Rough figures, taken from calculations and perturbed at random

## 4H-SiC (P63mc), one Ti atom in place of a host Si atom and Sc at a site normally held by Si side by side
approximate HSE06 results
binding energy when E_F lies at mid-gap: 0.45 eV

## bixbyite In2O3, substitutional Sn on the In site and N on the O sublattice on neighbouring sites
approximate HSE06 results
remark: the host may rearrange around N_O–Sn_In(+3)
binding energy (positive if they attract) (N_O(+2) + Sn_In(+1) → N_O–Sn_In(+3)): -1.01 eV

## In0.5Ga0.5As, with In and Ga in alternate (001) planes (the real alloy is mostly random), interstitial Ar atom [0]
approximate r2SCAN results
remark: In r2SCAN, at the highest saddle, a mostly filled level lies 0.19 eV above the host's conduction edge, so with that method's gap the defect may not hold this charge there
migration barrier (within the (0 0 1) plane): 0.85 eV

## wurtzite GaN (P63mc), C on Ga's site next to C on Ga's site
approximate HSE06 results
fixed-charge binding energy for C_Ga(+1) + C_Ga(+2) → C_Ga–C_Ga(+3): 0.76 eV